Surrogate-model predictions

Ta(110) on B-ended Ta2B(001) (CuAl2 structure) | ML-estimated r²SCAN+rVV10 (remark: this method has passed no lab check, and failed one on pairs that react) | ideal work of separation 5.44 J m-2
Fd-3m HfMo2(100) covered by I4/mmm TiAl3(001) | ML-estimated r²SCAN+rVV10 | ideal work of separation 4.36 J m-2
R-3m Ba3V2O8(01-12) covered by Pm-3m HfRu(100) | ML-estimated r²SCAN+rVV10 (remark: this method failed a lab check: work of separation) | ideal work of separation 1.33 J m-2
P-3m1 AgScSe2(10-10) on Fm-3m Na2S(111) | ML-estimated r²SCAN+rVV10 | ideal work of separation 0.33 J m-2